ML-DFT (r2SCAN) gives Sc₂Al₃NiO₃F₁₁ in P1̄ (at a temperature of 300 K) a polycrystalline lattice thermal conductivity (100 nm grain size) of 5 W/m·K.

ML-r2SCAN+rVV10 gives La₃InGa₁₄Te₁₈ in C2/m (at a temperature of 300 K) a polycrystalline lattice thermal conductivity (100 nm grain size) of 0.7 W/m·K.

ML-DFT (r2SCAN) gives TiThO₄ in P4̄m2 (at a temperature of 300 K) a polycrystalline lattice thermal conductivity (100 nm grain size) of 3.7 W/m·K.

ML-DFT (r2SCAN) predicts that ZnCN₂ (zinc cyanamide) in I4̄m2 (at a temperature of 300 K) has a polycrystalline lattice thermal conductivity (100 nm grain size) of 6 W/m·K.

ML-DFT (r2SCAN) gives Ga₃Sn₃B₂IrO₁₂ in P2₁/c (at a temperature of 300 K) a polycrystalline lattice thermal conductivity (100 nm grain size) of 2.1 W/m·K.

ML-r2SCAN+rVV10 gives Rb₄Na₂Ge₃Se₉ in R32 (at a temperature of 300 K) a polycrystalline lattice thermal conductivity (100 nm grain size) of 0.33 W/m·K.

ML-DFT (r2SCAN) predicts that Sr₂Y(BO₃)₂Cl in P2₁/m (at a temperature of 300 K) has a polycrystalline lattice thermal conductivity (100 nm grain size) of 1.4 W/m·K.

ML-DFT (r2SCAN) predicts that NaAuHfO₃ in P1̄ (at a temperature of 300 K) has a polycrystalline lattice thermal conductivity (100 nm grain size) of 3.3 W/m·K.

ML-DFT (r2SCAN) gives KCdAlP₂ in P2/m (at a temperature of 300 K) a polycrystalline lattice thermal conductivity (100 nm grain size) of 2.0 W/m·K.

ML-DFT (r2SCAN) predicts that Ba₃IrO₅ in Pm (at a temperature of 300 K) has a polycrystalline lattice thermal conductivity (100 nm grain size) of 1.3 W/m·K.

ML-DFT (r2SCAN) gives MgTi2O5 in Pbam (at 300 K) a polycrystalline lattice thermal conductivity (100 nm grain size) of 3.7 W/m·K.

ML-r2SCAN+U predicts that Mg2Mo3O8 in P63mc (at 300 K) has a polycrystalline lattice thermal conductivity (100 nm grain size) of 9 W/m·K.

ML-DFT (r2SCAN) predicts that Ba₂Ti₇O₁₆ in P31m (at a temperature of 300 K) has a polycrystalline lattice thermal conductivity (100 nm grain size) of 1.7 W/m·K.

ML-r2SCAN+rVV10 predicts that RaIn₃AgSb₂Te₂P₈ in C2/c (at a temperature of 300 K) has a polycrystalline lattice thermal conductivity (100 nm grain size) of 1.0 W/m·K.

ML-DFT (r2SCAN) gives Sr3PdPt2S9 in Pmm2 (at 300 K) a polycrystalline lattice thermal conductivity (100 nm grain size) of 1.5 W/m·K.

ML-DFT (r2SCAN) predicts that SrZn₂As₂ in P3̄m1 (at a temperature of 300 K) has a polycrystalline lattice thermal conductivity (100 nm grain size) of 3.4 W/m·K.